Crystal; Space group; Case; Theory; Result
CaMg8GaAg2Ir4; R3; -; ML-DFT-r2SCAN; resistivity ρ at 300 K 25 μΩ·cm
WRaLi2O6; #1; -; ML-DFT-HSE06; clamped-ion dielectric permittivity ε(∞) 3.4
Ga2WN4; Pna21; (001) surface, from the bulk band edges; ML-DFT-HSE06; valence band maximum below the vacuum level 7.0 eV
ZnS (110) with an YIr overlayer; -; -; ML-DFT-r2SCAN; interface energy per unit area -0.8 J/m2